Zr2Si(101) on top of Pd2B(110); ML-r²SCAN+rVV10 (remark: this method failed a lab check); separation work: 3.44 J/m2
AlHf3In3O14Zr in P-1, triclinic; ML-r²SCAN; estimated band-gap energy: 3.30 eV
SrZnPH in P4/nmm; ML-r²SCAN; average electron effective mass: 0.29 m₀
glassy Sb26Te42Se32; ML-r²SCAN with HSE06's shift (remark: a learned potential made the glass; this method failed a lab check); estimated optical band gap Eg from the Tauc plot: 0.73 eV
NiAl(110) bonded to BaWO4(001); ML-r²SCAN+rVV10 with HSE06 band edges; Schottky barrier height for electrons: 1.81 eV
Ag2In2Se3Te in C2, monoclinic, oxygen substitutional on tellurium; ML-HSE06 (remark: further charges may be stable); ε(0/+) − Ev: 0.01 eV
Cd5Cs2Se8Sn in C2/c, monoclinic, (20-1) facet; ML-r²SCAN+rVV10; ionization potential: 4.70 eV
Mg6SSe5 in C2/m, monoclinic, fluorine substitutional on selenium, growth conditions most conducive to defect formation; ML-r²SCAN with HSE06 band edges (remark: further charges may be stable); ΔHf (EF = E_VBM + Eg/2): 0.28 eV